These calculated values have been blurred a little, so none is exact.

Using approximate r²SCAN (VASP, on a learned potential's structure, cutoff ev: 450, mesh ang: 32), we find that the segregation energy per point defect for a Σ5(210) grain boundary in Ir with P at interstitial site 1 and B at interstitial site 2 (2-fold supercell) is -1.75 eV.
The value we adopt for the approximate r²SCAN (Ansatz, relaxing) segregation energy per point defect of the Mo Σ7(123) GB with interstitial C at site 3 is -1.58 eV.
The table lists the approximate r2SCAN meta-GGA segregation energy per point defect for a Σ3(112) grain boundary in Mo with C in hole 3 and S for its tight atom, in a 2-fold cell as about -0.55 eV.
Checked the approximate r2SCAN meta-GGA segregation energy per point defect for the Ru (10$\bar{1}$5) GB co-doped with C (interstitial positions 1 and 2) and O (small-volume substitutional position) and got about -1.08 eV.
With approximate r²SCAN (VASP, on a learned potential's structure, coarse mesh), the segregation energy per point defect for a Σ5 twist (100) grain boundary in Cu with its roomy atom taken out and its tight atom taken out is about -0.46 eV.
If you need the segregation energy per point defect for a Σ11(113) Ir grain boundary with H segregated to interstitial site 1, approximate r²SCAN (Ansatz, on a learned potential's structure, mesh ang: 32) gives -0.34 eV.
We report the approximate r²SCAN (VASP, on a learned potential's structure, cutoff ev: 450, mesh ang: 32, semicore: True) segregation energy per point defect for a Σ5(310) grain boundary in Mo with B at interstitial site 1 and C at interstitial site 2 (2-fold supercell) as about -2.35 eV.
